Surrogate-model predictions

Formula; Functional; Remark; Interfacial work of separation [J/m2]
CoAl2O4(110)/Ba3V2O8(01-12) interface; estimated r2SCAN+rVV10; -; 1.6
Pt(111) on S-ended Ti2SC(0001) (211 MAX structure); estimated r2SCAN+rVV10; this method has passed no lab check, and failed one on pairs that react; 1.9
ScGe2(010)/Mo3B2(100) interface; estimated r2SCAN+rVV10; -; 4.1
P63/mmc Ru(0001) on P63/mmc BaAgP(0001); estimated r2SCAN+rVV10; this method failed a lab check: work of separation; 1
Ta3S2(010)/LaMg2(110) interface; estimated r2SCAN+rVV10; -; 1.6
Im-3m W(110) on Fddd RuAl2(111); estimated r2SCAN+rVV10; this method failed a lab check: work of separation; 3.6
Au(111)/ZnCl2(110) interface; estimated r2SCAN+rVV10; this method failed a lab check: work of separation; 0.5
Ta2C(01-11)/HfB2(11-20) interface; estimated r2SCAN+rVV10; -; 4.4
SrSn2As2(0001)/Bi2Ru2O7(111) interface; estimated r2SCAN+rVV10; -; 1
Au(111)/CaPdF6(01-12) interface; estimated r2SCAN+rVV10; this method failed a lab check: work of separation; 0.6
PtSe2(0001)/IrSi(101) interface; estimated r2SCAN+rVV10; -; 0.8
InSe(0001) (P-6m2)/Li3Sb(111) interface; estimated r2SCAN+rVV10; -; 0.5
Li(110)/TaGe2(10-10) interface; estimated r2SCAN+rVV10; -; 2.2
Th(111)/HfTe2(0001) interface; estimated r2SCAN+rVV10; -; 1.3
KI(110)/cubic HfO2(110) interface; estimated r2SCAN+rVV10; -; 0.5
Ag2O3(010)/CdCN2(01-12) interface; estimated r2SCAN+rVV10; -; 1.8
tetragonal YSi2(103)/AuZn(100) interface; estimated r2SCAN+rVV10; -; 2
SnO2(110)/monoclinic BiVO4(010) interface; estimated r2SCAN+rVV10; -; 1.3
TbHg(111)/RuP2(010) interface; estimated r2SCAN+rVV10; this method failed a lab check: work of separation; 2.8
TiB2(10-12)/Ta3Al2C(100) interface; estimated r2SCAN+rVV10; -; 4.3
I41/a CaZnF4(101) on P4bm Ba2TiSi2O8(110); estimated r2SCAN+rVV10; -; 1.6
Pt2Te3(0001)/YSi(001) interface; estimated r2SCAN+rVV10; -; 1
YCo5(0001)/V(110) interface; estimated r2SCAN+rVV10; -; 5.2
Ni3C(11-23)/YbIn(100) interface; estimated r2SCAN+rVV10; -; 3